ML estimates for materials that may not exist (not calculations).

Calculations on ZnFe2SnO6 [R3] with ML-r²SCAN+U yield a vibrational free energy at 600 K of -43 meV atom⁻¹.

Calculations on Ti4CN [P-31m] with ML-DFT-r2SCAN yield a vibrational free energy at 600 K of -36 meV atom⁻¹.

With ML-r²SCAN+rVV10, we obtain for La3BiTe2O4 [P21] a vibrational free energy at 600 K of -148 meV atom⁻¹.

Calculations on MnCdCa3O6 [R-3c] with ML-r²SCAN+U yield a vibrational free energy at 600 K of -58 meV atom⁻¹.

Calculations on Ag2SiS3 [Cc] with ML-DFT-r2SCAN yield a vibrational free energy at 600 K of -162 meV atom⁻¹.

Calculations on Fe20V2NbB6 [R-3m] with ML-DFT-r2SCAN yield a vibrational free energy at 600 K of -75 meV atom⁻¹.

Calculations on Li8HfAs4 [I4/m] with ML-DFT-r2SCAN yield a vibrational free energy at 600 K of -104 meV atom⁻¹.

Calculations on BiGd3O6 [R-3m] with ML-DFT-r2SCAN yield a vibrational free energy at 600 K of -100 meV atom⁻¹.

With ML-r²SCAN+U+rVV10, we obtain for Ni2Fe2TiO7 [Pmma] a vibrational free energy at 600 K of -35 meV atom⁻¹.

Calculations on VNi2K3O6 [C2/m] with ML-r²SCAN+U yield a vibrational free energy at 600 K of -66 meV atom⁻¹.

Calculations on GaZnAgSe3 [I4mm] with ML-DFT-r2SCAN yield a vibrational free energy at 600 K of -198 meV atom⁻¹.

With ML-r²SCAN+rVV10, we obtain for InCaSr4Te6 [P63/mmc] a vibrational free energy at 600 K of -239 meV atom⁻¹.